According to ML-r²SCAN+U, LiMg14Ni4MnTe20 (P21/m) has a max. atomic moment of 4.4 μ_B.
According to ML-r²SCAN+rVV10, Ho4Y3LaSe3S9 (R3) has a bulk-to-shear modulus ratio of 2.47.